These calculated values have been blurred a little, so none is exact

wurtzite GaN, Si replacing a Ga atom beside a B_Ga substitution by approximate HSE06 => binding energy (Fermi level at the valence band's top) -0.12 eV
α-Al2O3, substitutional Ge on the Al site with Cl at a site normally held by O as its nearest neighbour by approximate HSE06 (remark: the host may rearrange around Cl_O(-1)) => fixed-charge binding energy (q = -2) 1.69 eV
bixbyite In2O3, N on the O sublattice immediately neighbouring the W_In substitutional defect by approximate HSE06 (remark: the host may rearrange around N_O–W_In(+5); N_O–W_In(+5) may not be converged) => energy of the +5/+4 transition below the conduction band bottom 1.92 eV
ZnS, Cl_S bound to a nearest-neighbour S vacancy carrying total charge +3, zinc-blende by approximate r2SCAN (remark: The guest and the vacancy have formal charges of one sign, so they may repel, and be kept together only by the definition) => migration barrier (in all three dimensions) 1.86 eV
α-quartz SiO2, single As atom replacing Si and the O vacancy on neighbouring sites by approximate HSE06 => reaction energy gain for As_Si(0) + v_O(0) → As_Si–v_O(0) 2.05 eV
HfZrO4 [Pc], one Ta atom in place of a host Hf atom adjacent to Ga on the Hf sublattice, an ordered alloy by approximate HSE06 => binding energy (positive if they attract) (Ga_Hf(-1) + Ta_Hf(-1) → Ga_Hf–Ta_Hf(-2)) 0.06 eV
monoclinic HfO2 [P21/c], interstitial nitrogen beside a sulfur atom occupying an oxygen site by approximate HSE06 (remark: S_O–N_i(+6) may not be converged; S_O–N_i(+5) can rearrange into a lower defect; S_O–N_i(+5) may not be converged; S_O–N_i can rearrange into a lower defect; a level of S_O–N_i may be missing) => transition level below conduction band (+6/+5) 4.51 eV
crystalline InGaZnO4, with Ga and Zn ordered in rows, first-neighbour pair formed by the Al_Ga substitutional defect and one O atom in an interstitial position by approximate HSE06 => binding energy (positive if they attract) (Al_Ga(0) + O_i(-2) → Al_Ga–O_i(-2)) 0.1 eV